ML-r2SCAN+rVV10 gives a Vac$_{\mathrm{In}}$ (q = 0) center in ordered In$_{0.875}$Al$_{0.125}$As (F$\bar{4}$3m) (under indium-rich conditions) a ΔE$_{f}$ of 3.75 eV.

ML-DFT (r2SCAN) gives a Vac$_{\mathrm{Nb}}$ (q = 0) center in ordered ScTa$_{1.2}$Nb$_{1.8}$C$_{3}$ (P4$_{2}$/mnm) (under niobium-rich conditions) a ΔE$_{f}$ of 4.36 eV.

ML-r2SCAN+rVV10 gives a Vac$_{\mathrm{Nb}}$ (q = 0) center in Tl$_{2}$InCr$_{2}$NbSe$_{8}$ (C2/m) (under niobium-rich conditions) a ΔE$_{f}$ of 4.69 eV.

ML-hybrid DFT (HSE06) gives a Vac$_{\mathrm{Se}}$ (q = 0) center in BaAsAuSe$_{3}$ (Cmcm) (under selenium-rich conditions) a ΔE$_{f}$ of 1.00 eV.

ML-DFT (r2SCAN) predicts that a Vac$_{\mathrm{Sr}}$ (q = 0) center in SrMg$_{9}$Ga$_{3}$ (C2/m) (under strontium-rich conditions) has a ΔE$_{f}$ of 2.34 eV.

ML-DFT (r2SCAN) predicts that a neutral Mn vacancy in MnSn4 (I4/m) (Mn-rich) has a ΔE$_{f}$ of 0.62 eV.

ML-DFT (r2SCAN) predicts that a neutral F vacancy in ZnPtF6 (P1) (F-rich) has a ΔE$_{f}$ of 3.19 eV.

ML-DFT (r2SCAN) gives a Vac$_{\mathrm{N}}$ (q = 0) center in Ba$_{3}$GaC$_{6}$S$_{6}$N$_{7}$ (C2/c) (under nitrogen-rich conditions) a ΔE$_{f}$ of 2.89 eV.

ML-DFT-PBEsol predicts that a Vac$_{\mathrm{Pt}}$ (q = 0) center in Ti$_{3}$BiPt$_{2}$ (P4mm) (under platinum-rich conditions) has a ΔE$_{f}$ of 2.67 eV.

ML-r2SCAN+rVV10 predicts that a Vac$_{\mathrm{O}}$ (q = 0) center in lead sesquioxide (Cmcm) (under oxygen-rich conditions) has a ΔE$_{f}$ of 1.30 eV.

ML-DFT (r2SCAN) gives a Vac$_{\mathrm{Na}}$ (q = 0) center in KNaTiF$_{6}$ (P6$_{3}$mc) (under sodium-rich conditions) a ΔE$_{f}$ of 7.99 eV.

ML-DFT (r2SCAN) predicts that a Vac$_{\mathrm{Cr}}$ (q = 0) center in alpha-chromium (under chromium-rich conditions) has a ΔE$_{f}$ of 2.87 eV.

ML-DFT (r2SCAN) predicts that a Vac$_{\mathrm{Mg}}$ (q = 0) center in Mg$_{5}$Si$_{2}$N$_{6}$ (C2/m) (under magnesium-rich conditions) has a ΔE$_{f}$ of 4.91 eV.

ML-DFT (r2SCAN) gives a Vac$_{\mathrm{Th}}$ (q = 0) center in Th$_{2}$ZrO$_{6}$ (C2/c) (under thorium-rich conditions) a ΔE$_{f}$ of 15.41 eV.

ML-r2SCAN+rVV10 gives a Vac$_{\mathrm{Fr}}$ (q = 0) center in Fr$_{2}$GeTeS$_{2}$ (Cc) (under francium-rich conditions) a ΔE$_{f}$ of 3.57 eV.

ML-DFT (r2SCAN) gives a Vac$_{\mathrm{Cu}}$ (q = 0) center in CoPd$_{2}$Cu (P4/mmm) (under copper-rich conditions) a ΔE$_{f}$ of 1.11 eV.

ML-DFT (r2SCAN) gives a Vac$_{\mathrm{Pt}}$ (q = 0) center in LaPt$_{2}$ (Cmmm) (under platinum-rich conditions) a ΔE$_{f}$ of 1.49 eV.

ML-DFT (r2SCAN) predicts that a Vac$_{\mathrm{P}}$ (q = 0) center in GaZnPO (P1) (under phosphorus-rich conditions) has a ΔE$_{f}$ of 2.38 eV.

ML-DFT (r2SCAN) predicts that a Vac$_{\mathrm{Mn}}$ (q = 0) center in LaMnSi$_{2}$ (Cmcm) (under manganese-rich conditions) has a ΔE$_{f}$ of 1.30 eV.

ML-DFT (r2SCAN) predicts that a Vac$_{\mathrm{Ga}}$ (q = 0) center in CoNiGa$_{4}$ (P4/mmm) (under gallium-rich conditions) has a ΔE$_{f}$ of 1.56 eV.

ML-DFT (r2SCAN) gives a Vac$_{\mathrm{Zr}}$ (q = 0) center in Zr$_{4}$MgBi$_{2}$ (I4$_{1}$/amd) (under zirconium-rich conditions) a ΔE$_{f}$ of 0.90 eV.

ML-DFT (r2SCAN) predicts that a neutral S vacancy in LiCuS2 (Pnnm) (S-rich) has a ΔE$_{f}$ of 0.96 eV.

ML-r2SCAN+rVV10 gives a Vac$_{\mathrm{Au}}$ (q = 0) center in AuInSe$_{2}$ (I$\bar{4}$2m) (under gold-rich conditions) a ΔE$_{f}$ of 1.14 eV.

ML-DFT (r2SCAN) predicts that a Vac$_{\mathrm{Zn}}$ (q = 0) center in BaZnPb$_{2}$ (P6$_{3}$/mmc) (under zinc-rich conditions) has a ΔE$_{f}$ of 0.33 eV.

ML-r2SCAN+rVV10 gives a neutral Mg vacancy in Na2MgSn (P63/mmc) (Mg-rich) a ΔE$_{f}$ of 1.19 eV.

ML-DFT (r2SCAN) gives a Vac$_{\mathrm{Cr}}$ (q = 0) center in LaCr$_{2}$GaSiB$_{3}$ (P4mm) (under chromium-rich conditions) a ΔE$_{f}$ of 2.06 eV.

ML-r2SCAN+rVV10 gives a Vac$_{\mathrm{Se}}$ (q = 0) center in Tb$_{6}$ZnSe$_{4}$ (C2/m) (under selenium-rich conditions) a ΔE$_{f}$ of 4.83 eV.

ML-DFT (r2SCAN) gives a Vac$_{\mathrm{Zr}}$ (q = 0) center in Zr$_{2}$NiGe$_{2}$ (C2/m) (under zirconium-rich conditions) a ΔE$_{f}$ of 3.42 eV.

ML-DFT (r2SCAN) predicts that a Vac$_{\mathrm{Ba}}$ (q = 0) center in Ba$_{2}$W$_{5}$O$_{9}$ (P4/mmm) (under barium-rich conditions) has a ΔE$_{f}$ of 4.10 eV.

ML-r2SCAN+U predicts that a Vac$_{\mathrm{O}}$ (q = 0) center in Li$_{6}$Cd$_{9}$O$_{20}$ (P$\bar{1}$) (under oxygen-rich conditions) has a ΔE$_{f}$ of -0.03 eV.

ML-DFT (r2SCAN) predicts that a Vac$_{\mathrm{As}}$ (q = 0) center in Sc$_{4}$GeAsS$_{2}$ (P2/m) (under arsenic-rich conditions) has a ΔE$_{f}$ of 3.86 eV.

ML-r2SCAN+rVV10 gives a Va$_{\mathrm{Cu}}$ (q = 0) center in K$_{2}$CuVTe$_{4}$ (Fddd) (under copper-rich conditions) a ΔE$_{f}$ of 1.04 eV.